A fitted model's guesses (not simulated directly)

Q: What does ML-DFT (r2SCAN) give for cubic TaNbSn4Ge12Ir3 (space group F-43m, #216)?
A: The formation energy is 0.0 eV/atom.